Estimates for ideal, clean interfaces

We ran ML-r²SCAN+rVV10 on the cubic CoSi$_{2}$(111)/hexagonal GaN(0001)A interface (remark: this method failed a lab check: work of separation) and found that its work of separation is 3.57 J m⁻².
We ran ML-r²SCAN+rVV10 on Im-3m Na(100) on Fm-3m Ba2MgWO6(100) (remark: this method failed a lab check: work of separation) and found that its work of separation is 1.35 J m⁻².
When CoAl(110) on a SrSnO$_{3}$(001) substrate is calculated with ML-r²SCAN+rVV10 (remark: this method failed a lab check: a work of adhesion's change between two substrates), the work of separation is 2.42 J m⁻².
When Fm-3m CoSi2(110) on Fd-3m LaRh2(100) is calculated with ML-r²SCAN+rVV10, the work of separation is 3.7 J m⁻².
When the cubic VN(100)/tetragonal Ba$_{2}$CaWO$_{6}$(110) interface is calculated with ML-r²SCAN+rVV10 (remark: this method failed a lab check: work of separation), the work of separation is 2.08 J m⁻².
When the face-centered cubic Ni(111)/tetragonal SrNb$_{4}$O$_{6}$(001) interface is calculated with ML-r²SCAN+rVV10, the work of separation is 1.75 J m⁻².
When the β-W(100)/orthorhombic IrGe(001) interface is calculated with ML-r²SCAN+rVV10, the work of separation is 4.36 J m⁻².
When the orthorhombic Ag$_{3}$Sn(001)/cubic Pd$_{16}$S$_{7}$(110) interface is calculated with ML-r²SCAN+rVV10, the work of separation is 2.28 J m⁻².